Formula & Space group & Case & Theory & Remark & Result \\
\hline
Ga2GeS4 & Cccm & - & ML-r2SCAN & - & volume 21.2 Å³ per atom \\
gallium(III) arsenide & F-43m & hydrogen interstitial, under the most favorable growth conditions for the defect & ML-r2SCAN with HSE06 band edges & further charges may be stable & formation energy with Fermi level at valence band top (charge +1) 1.50 eV \\